Task: estimate the ML-r2SCAN with HSE06 band edges result for a cadmium vacancy in K<sub>3</sub>Cd<sub>2</sub>ZnF<sub>9</sub> (space group No. 164) (remark: further charges may be stable).
Answer: transition level above valence band (0/-1) 1.2 eV

Q: What does ML-r2SCAN+rVV10 with HSE06 band edges give for thallium on the tellurium site in LiTlTe<sub>2</sub> (space group No. 122) (remark: further charges may be stable)?
A: The transition level above valence band (0/-1) is 1.1 eV.

Task: estimate the ML-r2SCAN with HSE06 band edges result for a strontium substitutional on scandium in Ba<sub>2</sub>Sc<sub>2</sub>O<sub>5</sub> (space group No. 119) (remark: further charges may be stable).
Answer: transition level above valence band (0/-1) 1.1 eV

Task: estimate the ML-HSE06 hybrid DFT result for a lithium substitutional on sodium in CsNa<sub>5</sub>As<sub>2</sub> (space group No. 4) (remark: further charges may be stable).
Answer: transition level above valence band (0/-1) 1.1 eV